Surrogate-model predictions

crystal; method; remark; result
orthorhombic perovskite SrRuO3(010) grown on cubic Cu3Au(110); estimated r2SCAN+rVV10; -; separation work 2.3 J/m2
cubic CoGa(111) grown on orthorhombic LaYO3(100); estimated r2SCAN+rVV10; this method failed a lab check: work of separation; separation work 1.9 J/m2
hexagonal PdTe(10-10) grown on orthorhombic Sr2SnS4(100); estimated r2SCAN+rVV10; this method failed a lab check: work of separation; separation work 0.4 J/m2
cubic V3Si(110) grown on monoclinic MgWO4(010); estimated r2SCAN+rVV10; this method failed a lab check: work of separation; separation work 2 J/m2
orthorhombic PdP2O6(010) grown on cubic PbSe(100); estimated r2SCAN+rVV10; -; separation work 0.5 J/m2
P4/mmm NbRu(110) on C2 Ni5Ge3(100); estimated r2SCAN+rVV10; -; separation work 4.3 J/m2
L12 NbIr3(111) grown on tetragonal Mo5Si3(101); estimated r2SCAN+rVV10; -; separation work 5 J/m2
pyrite-type PdSb2(100) grown on rock-salt MgO(100); estimated r2SCAN+rVV10; this method failed a lab check: work of separation; separation work 0.4 J/m2
hexagonal Ti2GaC(0001) grown on cubic Nb3Sn(110); estimated r2SCAN+rVV10; -; separation work 3.9 J/m2
P4/mcc TaTe4(100) on I-42d CuAlSe2(110); estimated r2SCAN+rVV10; this method failed a lab check: work of separation; separation work 0.3 J/m2
P6/mmm TiB2(10-11) on Cmcm Nb2B3(111); estimated r2SCAN+rVV10; -; separation work 3.6 J/m2
cubic Nb3Sn(110) grown on bcc Na(110); estimated r2SCAN+rVV10; -; separation work 1.2 J/m2
cubic ScPd3(100) grown on palmierite-type Ba3V2O8(01-12); estimated r2SCAN+rVV10; this method failed a lab check: work of separation; separation work 1.1 J/m2
tetragonal InBi(001) grown on tetragonal Ta5Si3(211); estimated r2SCAN+rVV10; -; separation work 2 J/m2
D022 NbGa3(101) grown on 4H-CdBr2(0001) [4H polytype]; estimated r2SCAN+rVV10; this method failed a lab check: work of separation; separation work 0.3 J/m2
CuPd(110) on Ga2O3(0001) (corundum structure); estimated r2SCAN+rVV10; this method failed a lab check: a work of adhesion's change between two substrates; ideal work of separation (W_sep) 1.5 J/m2
orthorhombic Pd2B(010) grown on tetragonal NbPd3(001); estimated r2SCAN+rVV10; -; separation work 3.6 J/m2
Ce(111) on C-ended WC(0001) (tungsten carbide structure); estimated r2SCAN+rVV10; this method has passed no lab check, and failed one on pairs that react; ideal work of separation (W_sep) 6.2 J/m2
Fm-3m Fe3Al(110) on P42/mnm SnO2(110); estimated r2SCAN+rVV10; this method failed a lab check: work of separation; separation work 2.4 J/m2
rhombohedral Pt2Te3(0001) grown on hexagonal YGa2(10-11); estimated r2SCAN+rVV10; -; separation work 0.9 J/m2
trigonal Er2O2Se(0001) grown on orthorhombic MoO3(100); estimated r2SCAN+rVV10; -; separation work 0.5 J/m2
monoclinic Hf2Te(001) grown on orthorhombic BaPd(010); estimated r2SCAN+rVV10; -; separation work 0.9 J/m2
tetragonal ScVO4(100) grown on orthorhombic Na2PtO2(001); estimated r2SCAN+rVV10; -; separation work 0.7 J/m2
δ-Ni2Si(100) grown on face-centered cubic Ni(110); estimated r2SCAN+rVV10; -; separation work 4.7 J/m2
hexagonal TaSi2(0001) grown on AlB2-type YSi2(10-10); estimated r2SCAN+rVV10; -; separation work 2.6 J/m2
hexagonal Ru2B3(10-12) grown on tetragonal YSi2(001); estimated r2SCAN+rVV10; -; separation work 3.8 J/m2
orthorhombic TiGe2(001) grown on cubic LaNi2(111); estimated r2SCAN+rVV10; -; separation work 2.8 J/m2
tetragonal GeO2(100) grown on rhombohedral LiRhO2(10-14); estimated r2SCAN+rVV10; -; separation work 1.2 J/m2
cubic LaPb3(111) grown on hexagonal TiB2(0001); estimated r2SCAN+rVV10; -; separation work 3.1 J/m2
Fm-3m VN(100) on Pnnm Pd2B(110); estimated r2SCAN+rVV10; -; separation work 1.7 J/m2
perovskite LaLuO3(001) grown on cubic Ba2MgWO6(110); estimated r2SCAN+rVV10; -; separation work 1.6 J/m2
rhombohedral NiS(11-20) grown on rhombohedral Bi(0001); estimated r2SCAN+rVV10; -; separation work 0.5 J/m2